ML-r2SCAN+rVV10 predicts that amorphous Sb0.13Te0.69S0.18 (remark: a learned potential made the glass) has a volumetric mass density of 5.36 g cm⁻³.
ML-r2SCAN+rVV10 predicts that the (102) surface plane of ordered Mg0.75Hg0.25S (I-42m, #121) (from the bulk band edges) has an ionization energy of 6.60 eV.